Rough figures, taken from calculations and perturbed at random

| Formula | Space group | Case | Method | Remark | Result |
|---|---|---|---|---|---|
| Hf0.5Zr0.5O2 in hafnia's polar orthorhombic form, with Hf and Zr in alternate (001) planes | - | Ta-on-Hf substitution and the Si_Hf substitutional defect on neighbouring sites | approximate HSE06 | some electrons of Si_Hf–Ta_Hf(-2) may be the host's own; some electrons of Si_Hf–Ta_Hf(-4) may be the host's own; Si_Hf–Ta_Hf(-4) may not be converged | transition level above valence band (-2/-4) 5.72 eV |
| bixbyite In2O3 | - | Sn substituting for In adjacent to the V_In defect | approximate HSE06 | the host may rearrange around Sn_In–v_In(+2); the host may rearrange around Sn_In–v_In(+1) | transition level above valence band (+2/+1) 0.87 eV |
| diamond cubic Si | - | Bi_Si substitutional defect adjacent to Se at a site normally held by Si | approximate HSE06 | - | +1/0 charge-state transition energy above the VBM 1.02 eV |
| 4H-SiC | - | titanium on the silicon site | approximate HSE06 | - | thermodynamic charge transition level (0/-1) from the valence band 3.32 eV |
| wurtzite GaN | - | S occupying one N site and a vacancy left by a missing N atom on neighbouring sites | approximate HSE06 | S_N–v_N(+4) may not be converged; at or just beyond a band edge in HSE06 | transition level above valence band (+4/+2) -0.64 eV |
| m-ZrO2 | - | nitrogen replacing an oxygen atom paired with a Nb_Zr substitution | approximate HSE06 | N_O–Nb_Zr(+5) may not be converged | transition level above valence band (+5/+3) 1.23 eV |
| m-HfO2 | - | Ca on Hf's site next to W on Hf's site | approximate HSE06 | - | -1/-2 level, VBM-referenced 3.61 eV |
| quartz-type GeO2 | - | substitutional N on the O sublattice next to Y on the Ge site | approximate HSE06 | N_O–Y_Ge can rearrange into a lower defect | transition level above valence band (-1/-2) 3.98 eV |
| ZB GaAs | - | gallium vacancy | approximate HSE06 | v_Ga can rearrange into a lower defect | position of the -1/-2 level above the VBM 0.51 eV |
| alpha-quartz SiO2 | P3221 | substitutional Al on the Si site and the K_i defect on neighbouring sites | approximate HSE06 | - | transition level above valence band (+1/0) 0.51 eV |
| alpha-Al2O3 | R-3c | single Zr atom replacing Al next to Zn on the Al sublattice | approximate HSE06 | - | transition level for +2/+1 relative to the VBM -0.75 eV |
| bulk hexagonal BN | - | vacancy on the N site beside Si on the B site | approximate HSE06 | - | transition level above valence band (+2/+1) 1.3 eV |
| A-La2O3 | - | Ge on La's site next to Y on La's site | approximate HSE06 | Ge_La–Y_La(-1) has rearranged away from the named sites; the host may rearrange around Ge_La–Y_La(-1) | +1/-1 ionization level above the VBM 3.45 eV |
| HfSiO4 | I41/amd | La_Hf substitutional defect next to one P atom in place of a host Si atom | approximate HSE06 | - | 0/-2 charge-state transition energy above the VBM 6.02 eV |